Predictions of a model fitted to DFT for known or invented materials

cubic RbCl(100)/hexagonal Na3P(10-11) heterojunction, fit 3; ML-r2SCAN+rVV10 with HSE06 band edges; ΔEc (RbCl relative to Na3P): 0.89 eV